- CoAl(110) on Ta2O5(100) (B-type pentoxide structure): ML-r2SCAN+rVV10 (remark: this method failed a lab check) ideal work of separation (W_sep) 1.17 J/m^2
- Re(0001) on a TiSi(210) substrate: ML-r2SCAN+rVV10 (remark: this method failed a lab check) ideal work of separation (W_sep) 4.21 J/m^2